Within ML-r2SCAN+rVV10, a (11-20)-oriented surface of GaYS2 (space group No. 166) is found to have a VBM depth below vacuum of 4.51 eV.
Within ML-r2SCAN, a film of In3Ti on a-SiO2 (remark: a learned potential made the glass) is found to have a work per unit area to separate the interface without relaxation of 0.12 J/m2.
The (10-10) surface of Pt3Al2Si (space group P-3m1) was studied in ML-r2SCAN, where its electron work function equals 4.77 eV.
amorphous Hf0.8Y0.2O1.9 on 4H-SiC was studied in ML-r2SCAN with hybrid band edges (remark: a learned potential made the glass; this method failed a lab check), where its conduction band offset (insulator relative to the semiconductor) equals 0.75 eV.
Within ML-r2SCAN+rVV10 with HSE06 band edges, the Ga self-interstitial (Ga_i) in gallium(III) selenide (Ga2Se3) (space group No. 9) (remark: further charges may be stable) is found to have an E(1+/0) - E_VBM of 1.92 eV.
Within ML-r2SCAN, BiK3O4 (space group No. 2) is found to have a r2SCAN-calculated ε_inf of 3.07.
Within ML-r2SCAN with HSE06's shift, Al0.41Hf0.23Si0.21Ba0.15O1.65 glass (remark: a learned potential made the glass; this method failed a lab check) is found to have an estimated Tauc optical gap of 6.00 eV.
largely disordered LuPt on amorphous Al2O3 was studied in ML-r2SCAN (remark: a learned potential made the glass; this method failed a lab check), where its eWF equals 3.57 eV.
A (112)-oriented surface of Pd2Sr2Ge (space group No. 71) was studied in ML-r2SCAN, where its surface energy equals 0.72 J/m2.
A (21-30)-oriented surface of PbAgEr (space group No. 189) was studied in ML-r2SCAN, where its surface energy equals 1.04 J/m2.
Co2YSi4 (space group No. 166) was studied in ML-r2SCAN, where its estimated bandgap energy equals 0.00 eV.
O incorporated on the S sublattice (O_S) in Ga2TeS4 (space group No. 87) was studied in ML-r2SCAN+rVV10 with HSE06 band edges (remark: further charges may be stable), where its E(1+/0) - E_VBM equals 0.13 eV.
A dilute Ca impurity in copper (Cu) was studied in ML-r2SCAN, where its enthalpy of dissolution of the solute from its elemental form equals 1.51 eV.
Within ML-HSE06, Se0.47Ge0.44Sb0.09 glass (remark: a learned potential made the glass) is found to have an estimated band gap excluding tail states of 1.68 eV.
Zn3AlNi4Y2 (space group No. 115) was studied in ML-r2SCAN, where its plasma frequency ωp equals 4.71 eV.
Within ML-r2SCAN and r2SCAN+rVV10, Tm2GeTe4 (space group I-4m2) is found to have a static dielectric constant of 62.9.